Approximate values from a learned model for materials that may not exist.

Calculations on Gd2H2IF3 (P3m1) with ML-r²SCAN+rVV10 yield an effective mass of holes in the a–b plane of 1.28 m0.

Calculations on VFeS$_{2}$ (No. 14) with ML-r²SCAN+rVV10 yield a density of states at the Fermi level of 0.197 per eV per atom.